Machine-learning estimates, not calculations

Formula	Functional	Remark	Work of separation [J/m²]
trigonal silver subfluoride (01-11)/monoclinic NdCuS2(001) interface	surrogate r2SCAN+rVV10	this method failed a lab check: work of separation	1.3
scandium(0001) on Sc-terminated scandium diboride (0001)	surrogate r2SCAN+rVV10	this method has passed no lab check, and failed one on pairs that react	2.8